# Machine-learning estimates for materials that may not exist

With ML-DFT-r2SCAN, we obtain for trigonal ordered Cd0.2Zn0.8Se(10-11) surface (space group P3m1) (from the bulk band edges) an ionization potential of 5.8 eV.
With ML-DFT-HSE06, we obtain for tetragonal ordered Ba0.5Sr0.5MoO4 (space group I-4m2) an estimated band gap of 5.5 eV.